Surrogate-model predictions

surrogate r2SCAN predicts that In migration by the interstitial mechanism in HfO2 (P21/c) (monoclinic, charge +3) has a migration barrier of 2.36 eV.

ML-r2SCAN gives Mg(i) in charge state +2 in SiC (3C) a migration barrier of 2.41 eV.

surrogate r2SCAN predicts that the -1 state of Sc_Zn with a neighbouring V_Zn in ZnS (zinc-blende) has a migration energy of 1.44 eV.

surrogate r2SCAN gives Ga in interstitial configuration in the +1 charge state in BeO (wurtzite) a hopping barrier for long-range diffusion of 0.88 eV.

ML-predicted HSE06 gives migration of interstitial Al in GeO2 (P3121) (α-quartz, charge -1) a hopping barrier for long-range diffusion of 1.83 eV.

surrogate HSE06 predicts that Cl migration by the vacancy mechanism in Al2O3 (R-3c) (corundum, on O's site, paired with a vacancy of O, charge -1) has an activation energy for migration of 5.28 eV.

ML-predicted r2SCAN gives Sn migration by the interstitial mechanism in CdTe (F-43m) (zinc-blende, charge +2) a diffusion barrier of 0.89 eV.

ML-estimated DFT-HSE06 predicts that migration of the vanadium interstitial in monoclinic zirconium(IV) oxide (P2_1/c) (+3 charge state) has a migration barrier of 2.3 eV.

estimated HSE06 gives Ru on interstitial sites in charge state 0 in InP (F-43m) (zinc-blende) an activation energy for migration of 1.01 eV.

ML-predicted r2SCAN gives Lu_Si–V_Si pair [+3] in Si (diamond-cubic) a kinetic barrier to long-range diffusion of 2.24 eV.

estimated r2SCAN predicts that migration of interstitial Te in GaAs (F-43m) (zinc-blende, charge +2) has a migration barrier of 1.34 eV.

ML-estimated r2SCAN predicts that the F_O-V_O pair with charge +1 in SrTiO3 (tetragonal) has a migration barrier of 1.9 eV.